Estimates, from a fitted model

For each compound: ML-estimated bandgap [eV]; ML-estimated compression modulus [GPa]; ML-estimated formation enthalpy [eV/atom]; ML-estimated Young's modulus [gigapascals]
GaO₉SbTb₄ = 3.87 130 -3.19 143
Br₂CuK₂O = 1.83 21 -1.48 26.6
AgLuS₂ = 2.56 66 -1.49 65
Hg₃SbSe₃.₆S₀.₄ = 1.40 30 -0.23 32.2
V₁.₈Ho₀.₂O₅ = 2.15 63 -2.47 77
V0.3Ta0.7BO4 (I41/amd) = 3.70 260 -2.84 358
BaBe2BO3Cl3 = 7.14 46 -2.76 64
Pr0.05Mg0.95CoSe3 = 0.78 57 -0.69 78